Calculated results with some random noise added

| Crystal | Space group | Case | Functional | Remark | Result |
|---|---|---|---|---|---|
| monoclinic zirconia | - | Ca–Si defect pair (Ca$_{\mathrm{Zr}}$–Si$_{\mathrm{Zr}}$) | approximate HSE06 | the host may rearrange around Ca_Zr–Si_Zr(0) | transition level above valence band (0/-2) 1.9 eV |
| monoclinic HfO2 | P21/c | La on Hf's site next to Sn on Hf's site | approximate HSE06 | the host may rearrange around La_Hf–Sn_Hf(+1) | transition level above valence band (+2/+1) -0.03 eV |
| corundum (alumina) | - | C–Y defect pair (C$_{\mathrm{Al}}$–Y$_{\mathrm{Al}}$) | approximate HSE06 | - | transition level above valence band (+2/+1) 1.1 eV |
| ordered Hf$_{0.5}$Zr$_{0.5}$O$_{2}$ | No. 7 | La–W defect pair (La$_{\mathrm{Zr}}$–W$_{\mathrm{Hf}}$), modeled as an ordered alloy | approximate HSE06 | - | transition level above valence band (+2/+1) 0.59 eV |